Estimated by a model fitted to DFT

P63/mcm Y5Si3(0001) on P63/mmc Tc(0001) / estimated r²SCAN+rVV10 / W_sep 3.52 J m-2
CsF (100)/HoN (100) / estimated r²SCAN+rVV10 / W_sep 0.48 J m-2
Im-3m Nb(100) on F-43m YPtSb(100) / estimated r²SCAN+rVV10 (remark: this method failed a lab check: work of separation) / W_sep 2.71 J m-2
ScSb (100)/TaN (10-11) [P-62m] / estimated r²SCAN+rVV10 / W_sep 1.8 J m-2